C10H14ClN3O2 (P4/n) by ML-r2SCAN meta-GGA => formation energy per atom -0.25 eV atom⁻¹
monoclinic Al1 Be1 P1 Te1 (C2/m) by ML-optB86b-vdW => formation energy per atom -0.41 eV atom⁻¹
monoclinic C₄H₃N₃O₄Sr (P2₁) by ML-r2SCAN+rVV10 => formation energy per atom -0.96 eV atom⁻¹
hexagonal Ir1 Tc1 Y2 (P6̄2c) by ML-r2SCAN meta-GGA => formation energy per atom -0.47 eV atom⁻¹
Al4GaAs5 (C2) by ML-HSE06 hybrid DFT => formation energy per atom -0.58 eV atom⁻¹
triclinic Mg16 Nb31 O96 Sb1 (P1) by ML-r2SCAN meta-GGA => formation energy per atom -2.94 eV atom⁻¹
tetragonal Ag1 Ca3 Pd2 (P4/mmm) by ML-r2SCAN meta-GGA => formation energy per atom -0.53 eV atom⁻¹
orthorhombic Ga4 W1 Y1 (Pmma) by ML-r2SCAN meta-GGA => formation energy per atom -0.32 eV atom⁻¹